Machine-learning estimates, not calculations

Q: What does surrogate HSE06 give for substitutional Sc on the Hf site paired with the Te_O substitutional defect at nearest-neighbour distance in HfZrO4 (space group Pc) (an ordered alloy) (remark: shallow levels aren't counted)?
A: The E_C − ε(-1/-3) is 0.21 eV.

Q: What does ML-predicted HSE06 give for the nearest-neighbour configuration of F occupying one O site and Zr substituting for Sn in litharge-type SnO?
A: The binding energy at E_F = the valence band's top is 0.01 eV.

Q: What does ML-estimated HSE06 give for Al on Si's site next to Ca on Si's site in SiGe, ordered as zinc blende (the real alloy is random) (remark: shallow levels aren't counted)?
A: The transition level above valence band (0/-1) is 0.16 eV.

Task: estimate the surrogate HSE06 result for a complex of Hf substituting for Si and the Be-on-Si substitution at nearest-neighbour separation in α-quartz SiO2 (remark: shallow levels aren't counted).
Answer: -1/-2 level, VBM-referenced 3.35 eV

Task: estimate the ML-estimated r2SCAN result for vacancy-assisted H on Ti sites (with V_Ti) in rock-salt TiC.
Answer: diffusion barrier 3.6 eV

Q: What does estimated r2SCAN give for Mo_B + V_B complex [+2] in zinc-blende BAs?
A: The migration barrier is 3.79 eV.

Q: What does surrogate HSE06 give for a Nb_In substitution paired with S on the O site in bixbyite In2O3 (space group Ia-3)?
A: The binding energy (positive if they attract) (Nb_In(+2) + S_O(+6) → Nb_In–S_O(+8)) is -2.69 eV.

Task: estimate the ML-estimated HSE06 result for Ga substituting for O and Lu on the Ga sublattice side by side in β-Ga2O3 (remark: shallow levels aren't counted).
Answer: +3/+1 level relative to the VBM 2.54 eV

Task: estimate the estimated HSE06 result for a nearest-neighbor pair of Te on the Si site and substitutional Ge on the Si sublattice in 3C-SiC.
Answer: neutral complex dissociation energy -0.08 eV

Task: estimate the ML-estimated HSE06 result for the nearest-neighbour configuration of a vacant B site and the Ca-on-B substitution in bulk hexagonal BN.
Answer: binding energy evaluated at the conduction band's bottom 0.12 eV

Task: estimate the ML-predicted HSE06 result for a nearest-neighbor pair of an extra, interstitial Be atom and Si replacing a Sn atom in rutile SnO2.
Answer: stabilization energy of the pair in Si_Sn(0) + Be_i(+2) → Si_Sn–Be_i(+2) 0.7 eV

Q: What does surrogate HSE06 give for S at a P site next to Zr substituting for In in cubic InP (space group F-43m)?
A: The E_B (neutral) is -0.3 eV.